Values estimated by a neural network for materials that may not exist:

1. 1L-TiS₃ contacted by Nb(100): ML-r2SCAN+rVV10 with HSE06 band edges (remark: this method failed a lab check) electron barrier -0.01 eV
2. orthorhombic LaBiO₃ (space group No. 62), Bi-site vacancy (VBi), defect formation energy minimized over growth conditions: ML-r2SCAN with HSE06 band edges (remark: further charges may be stable) formation energy with Fermi level in mid gap 0.20 eV
3. 1L-TiS₃ contacted by Nb(110): ML-r2SCAN+rVV10 with HSE06 band edges (remark: this method failed a lab check) electron barrier -0.07 eV
4. orthorhombic CoAu₅Sb₆ (space group No. 25): ML-r²SCAN plasma frequency 4.76 eV
5. amorphous Ga₀.₁₂Ge₀.₁₅S₀.₇₃: ML-r2SCAN+D3 (remark: a learned potential made the glass) formation energy -0.26 eV/atom
6. tetragonal LuSbO₄ (space group No. 141), Nb on the Lu site (NbLu), defect formation energy minimized over growth conditions: ML-r2SCAN with HSE06 band edges (remark: further charges may be stable) formation energy with Fermi level in mid gap 0.62 eV
7. Sn3Ge23 (space group Pm-3n), at 300 K: ML-r²SCAN isotopically pure lattice thermal conductivity 8.5 W/(m K)
8. cubic PdFe₄Ni (space group No. 216): ML-r²SCAN bulk modulus 170 GPa
9. monoclinic Sr₅Cu₂Sn₅ (space group No. 12): ML-r²SCAN plasma frequency 2.92 eV
10. tetragonal SrGa₂Cl₈ (space group No. 142): ML-r2SCAN+rVV10 mean electron mass 0.57 electron masses
11. monoclinic TeAs₂Se₂ (space group No. 12): ML-r2SCAN+rVV10 mean lattice thermal conductivity with one isotope of each element at 300 K by the Boltzmann equation in r2SCAN 1.46 W/(m K)
12. trigonal Zn₂Cu₃BiPd₅ (space group No. 164): ML-r²SCAN energy of formation -0.24 eV per atom
13. AgZn8Ga6 (space group R-3), (14-50) surface: ML-r²SCAN surface energy 0.60 J/m²
14. monoclinic Na₂Mg₃B₅O₈(SO₄)₂(OH)₂Cl (space group No. 15): ML-HSE estimated band gap 7.54 eV
15. hexagonal RbCr₂OsO₆ (space group No. 182): ML-r2SCAN+U hole mass 4.3 m_e
16. orthorhombic Cu₄ZnGa₂ (space group No. 71): ML-r²SCAN plasma frequency 7.44 eV